Task: estimate the ML-HSE06 result for the (110) face of tetragonal strontium titanium oxide in P4mm (from the bulk band edges).
Answer: electron affinity 3.70 eV